At the ML-r²SCAN+rVV10 level, the Nb₂CS₂/ML PdS₂ contact shows an unrelaxed work of separation W_sep of 0.30 J/m2.
At the ML-DFT (r2SCAN) level, ReSi on β-Ga2O3(100) shows a specific interfacial energy of 0.56 J/m2.
At the ML-HSE06+SOC level, the In₀.₂₅Al₀.₁₂₅Ga₀.₆₂₅As–Zn₀.₁₂₅Cd₀.₄₃₇₅Mg₀.₄₃₇₅S heterointerface, pseudomorphic on GaAs(110) (remark: this method failed a lab check) shows a VBO (In₀.₂₅Al₀.₁₂₅Ga₀.₆₂₅As − Zn₀.₁₂₅Cd₀.₄₃₇₅Mg₀.₄₃₇₅S) of 1.97 eV.
At the ML-hybrid DFT (HSE06) level, Mg₃Zn₂N₃F (P2₁/m, No. 11) (remark: without LO-TO splitting) shows a top zone-centre optical mode of 657 cm-1.
At the ML-DFT (r2SCAN) level, LiLa₂Zr₂AgS₈ (P312, No. 149) shows a bulk modulus of 58 GPa.
According to ML-DFT (r2SCAN), MgZrO3 (P321) (remark: without LO-TO splitting) has a top zone-centre optical mode of 711 cm-1.
According to ML-r²SCAN+rVV10, the (110) facet of ZnIn₆As₄Se₄ (F-43m, No. 216) (from the bulk band edges) has an ionization potential (IP) of 5.37 eV.
According to ML-DFT (r2SCAN), Ca₂N on top of In₂AsP(001) has a specific interfacial energy of -0.99 J/m2.